# Machine-learning estimates for possibly hypothetical materials (not first-principles results)

Al$_{0.875}$In$_{0.125}$P/Mg$_{0.4375}$Zn$_{0.5625}$Se heterojunction, (001) orientation, at the in-plane lattice constant of Cd$_{0.375}$Mg$_{0.625}$S; ML-HSE06 + SOC (remark: this method failed a lab check); E$_{v}$(first layer) - E$_{v}$(second layer) 0.58 eV
Sr2Fe3S3Se2 (Pbam), (210) surface, from the bulk band edges; ML-HSE06; ionization potential (IP) 5.24 eV
Sr$_{0.5}$Ba$_{0.5}$HfO$_{3}$/LaScO$_{3}$ heterojunction, (001) orientation, at the in-plane lattice constant of LaScO$_{3}$; an ML model of a dielectric-dependent hybrid + SOC (remark: this method failed a lab check); E$_{c}$(second layer) - E$_{c}$(first layer) 0.65 eV
tetragonal GaLa$_{2}$NaK$_{2}$Se$_{12}$ (#107), temperature: 300 K; ML-r2SCAN+rVV10; isotopically pure lattice thermal conductivity 0.56 W/(m·K)
triclinic Ni$_{2}$CoZn$_{6}$Y$_{3}$BSe$_{2}$ (#2); ML-r2SCAN; predicted bandgap 0.00 eV
Fm$\bar{3}$m ScN (100) on top of Fm$\bar{3}$m MgO (100), coincidence cell 2; ML-r2SCAN+rVV10 (remark: this method failed a lab check); interface separation energy 0.71 J m⁻²
3C-SiC (110) contacted by NbB$_{2}$; ML-r2SCAN with HSE06 band edges (remark: this method failed a lab check); barrier height Φ$_{Bn}$ 0.64 eV
orthorhombic Pb$_{3}$SnGa$_{8}$Ho$_{6}$ (#19); ML-PBEsol + SOC; bulk resistivity at room temperature 64 μΩ-cm